Machine-learning estimates, not calculations

| Compound | Symmetry | Case | Functional | Remark | +1/-1 charge-state transition energy above the VBM [eV] |
|---|---|---|---|---|---|
| HfO2 | Pca21 | O atom at an interstitial site beside La at a Hf site | surrogate HSE06 | shallow levels aren't counted | 1.2 |